Neural-network predictions for materials that may not exist:

Q: What does ML-HSE06 give for monoclinic ScMn₂O₄ [No. 12]?
A: The predicted VBM–CBM gap is 2.17 eV.

Task: estimate the ML-r2SCAN result for monoclinic RhLa₂KSe₂O₉ [No. 15].
Answer: effective hole mass 7.8 m_0

Q: What does ML-r2SCAN give for In/Zr site exchange in tetragonal In₂Zr₈Si₃ [No. 123] (charge: 0)?
A: The site-exchange energy for two neighboring atoms is 1.84 eV.

Task: estimate the ML-r2SCAN result for Al5Y2O7 [I4/mmm].
Answer: predicted VBM–CBM gap 0.00 eV

Task: estimate the ML-r2SCAN result for trigonal ScHf₂O₆ [No. 162].
Answer: G-modulus 71 GPa

Q: What does ML-r2SCAN give for Zr₂Rh deposited on O-terminated diamond(111)?
A: The interfacial energy σ is -6.45 J/m^2.

Q: What does ML-r2SCAN+rVV10 give for BiOI monolayer on a CoSi₂(110) electrode?
A: The unrelaxed W_sep is 0.32 J/m^2.

Task: estimate the ML-r2SCAN result for a-ZrO₂ covered by TcW (remark: a learned potential made the glass).
Answer: rigid work of separation 2.96 J/m^2

Q: What does ML-r2SCAN give for the (0001) trigonal YTb₂N surface [No. 164]?
A: The surface energy is 0.97 J/m^2.

Q: What does ML-r2SCAN give for the (103) tetragonal SnHf₂₄Si₇O₆₄ surface [No. 111] (from the bulk band edges)?
A: The E_vac − E_VBM is 7.51 eV.

Q: What does ML-r2SCAN give for CeMn4Al4Co4 [I4/mmm]?
A: The plasma energy ħω_p is 2.20 eV.

Q: What does ML-LDA give for orthorhombic SrGeC [No. 63]?
A: The G-modulus is 40.9 GPa.